Surrogate-model predictions

ML-r2SCAN+rVV10 run on K(110) coating on BeAl2O4(101) (remark: this method failed a lab check: a work of adhesion's change between two substrates) finished: W_sep = 0.75 J m-2
ML-r2SCAN+rVV10 run on Pnma Sb2Se3(101) on Pnma BaH2(100) finished: W_sep = 0.5 J m-2
ML-r2SCAN+rVV10 run on CsBr(110) covered by CuAl(11-2) (remark: this method failed a lab check: work of separation) finished: W_sep = 0.57 J m-2
ML-r2SCAN+rVV10 run on Ba3In2O6(001) covered by hexagonal Co(0001) (remark: this method failed a lab check: work of separation) finished: W_sep = 0.9 J m-2